amorphous As61Si11Se28
functional: ML-r2SCAN+D3
remark: a learned potential made the glass
formation energy: -0.03 eV/atom

amorphous As29S71
functional: ML-r2SCAN+D3
remark: a learned potential made the glass
formation energy: -0.01 eV/atom

amorphous As14Ge10Se52Te24
functional: ML-r2SCAN+D3
remark: a learned potential made the glass
formation energy: -0.02 eV/atom

a-Si₂₁.₄Ta₁₀.₂Al₄.₇O₄₀.₁N₂₃.₆
functional: ML-r²SCAN
remark: a learned potential made the glass
formation energy: -2.15 eV/atom

a-Si-Y-Sc-O (cation ratio Si:Y:Sc = 60:33:7)
functional: ML-r²SCAN
remark: a learned potential made the glass
formation energy: -3.26 eV/atom

amorphous Si10Ge7Ga11Te72
functional: ML-r2SCAN+D3
remark: a learned potential made the glass
formation energy: -0.03 eV/atom

a-La-Si-Sr-O (cation ratio La:Si:Sr = 55:23:22)
functional: ML-r²SCAN
remark: a learned potential made the glass
formation energy: -3.42 eV/atom

a-Mg-Al-Si-Ti-O (cation ratio Mg:Al:Si:Ti = 46:28:20:6)
functional: ML-r²SCAN
remark: a learned potential made the glass
formation energy: -2.99 eV/atom

a-Mg-Al-Ti-Si-O (cation ratio Mg:Al:Ti:Si = 43:34:12:11)
functional: ML-r²SCAN
remark: a learned potential made the glass
formation energy: -3.02 eV/atom

amorphous Si57Al24Sr19 oxide
functional: ML-r²SCAN
remark: a learned potential made the glass
formation energy: -3.08 eV/atom

amorphous magnesium-antimony-tellurium (9 at.% Mg, 22 at.% Sb and 69 at.% Te)
functional: ML-r2SCAN+D3
remark: a learned potential made the glass
formation energy: -0.09 eV/atom

amorphous Al54Sr26Si20 oxide
functional: ML-r²SCAN
remark: a learned potential made the glass
formation energy: -3.17 eV/atom